The numbers that follow are not calculations or measurements: all are machine-learned estimates of what the specified method would give. Some random noise has been added.

For a system consisting of Pt(111) in contact with ZrO2(001) (baddeleyite type) across an interface containing 1.9e14 carbon atoms per square centimetre (remark: this method failed a lab check: a work of adhesion's change between two substrates), the surrogate r²SCAN+rVV10 work of adhesion (energy per area to part the interface into relaxed surfaces, leaving the impurity where the energy is lower) is 1.2 J m⁻².
The binding energy (positive if they attract) (between neutral defects) for Au on Si's site next to Sb on Si's site in diamond cubic Si (Fd-3m), according to surrogate hybrid DFT (HSE06), is about 1.29 eV.
Based on surrogate r²SCAN+rVV10, the work of separation after relaxation for a film of Co(0001) on TiO2(101) (rutile type) with 9.3e14 sulfur atoms per square centimetre at the interface (remark: this method failed a lab check: a work of adhesion's change between two substrates) is estimated at 0.5 J m⁻².
The binding energy (neutral pair from neutral constituents, positive means attraction) obtained with surrogate hybrid DFT (HSE06) for a C–Mg defect pair (Cᵢ–Mg_Si) in zinc-blende SiGe (F-43m, an ordered alloy) is 1.3 eV.
Turning to Au on Si's site next to interstitial Cr in zinc-blende SiGe (F-43m, an ordered alloy), the surrogate hybrid DFT (HSE06) E_bind for neutral defects (> 0 is attractive) amounts to 1.9 eV.
Q: What is the surrogate hybrid DFT (HSE06) neutral-pair binding energy (positive when the pair is more stable than its separate neutral parts) for the 1NN complex of a single lithium adatom with one nitrogen atom in place of a host Mo atom in MoTe2 monolayer? A: 2.3 eV.
Estimated work of separation (relaxed separated slabs minus the joined interface, per unit area, with the impurity on its preferred side) for CuPd(110) on β-YF3-type YF3(001) with 2/3 ML of carbon between them (remark: not checked against measurements) (surrogate DFT (r2SCAN)): 0.5 J m⁻².
For the pair binding energy (isolated defects minus complex) for neutral pair from neutral constituents of a vacancy of Si next to Hf on Ge's site in zinc-blende SiGe (F-43m, an ordered alloy), surrogate hybrid DFT (HSE06) yields 3.02 eV.
Using surrogate DFT (r2SCAN), we find that the segregation energy (final minus initial energy as the dopant leaves the semiconductor interior for the best interface site) for the Se_Ge substitutional defect at the buried interface of Ti2Ga3 (relaxed from COD 1522704)-covered Ge(111) (remark: an idealized interface) is -2.3 eV.
In surrogate hybrid DFT (HSE06), the binding energy (positive if they attract) (between neutral defects) associated with a Br–W defect pair (Br_S–W_i) in 2H-WS2 (P63/mmc) is 0.1 eV.
For the Eu/Si(100) heterointerface hosting a single gold interstitial (remark: an idealized interface), we find the surrogate DFT (r2SCAN) best-site segregation energy (interface minus semiconductor interior) to be about -6.95 eV.
[surrogate r²SCAN+rVV10] The interfacial work of separation (both surfaces relaxed, impurity retained by the one that binds it more strongly) for Pd(001) in contact with rutile-type RuO2(100) across an interface containing zirconium impurities at 4.8e14 cm⁻² (remark: this method has passed no lab check, and failed one on pairs that react) is about 1.93 J m⁻².
The work of separation (relaxed, with the impurity staying on whichever surface gives the lower energy) that surrogate DFT (r2SCAN) assigns to Na(110) deposited over a sheet density of 1.1e15 fluorine atoms per cm² on CrB-type TaB(111) (remark: not checked against measurements) is about 0.67 J m⁻².
When As at the S position neighboring Ni at an interstitial site in zincblende ZnS is treated with surrogate hybrid DFT (HSE06), the binding energy (positive if they attract) (between neutral defects) is about 3.53 eV.
For the Eb for neutral defects (positive if bound) for the B-Sr pair (B_{Ge}–Sr_{Si}) in zinc-blende SiGe (ordered arrangement of the alloy atoms), the surrogate hybrid DFT (HSE06) value is 0.98 eV.
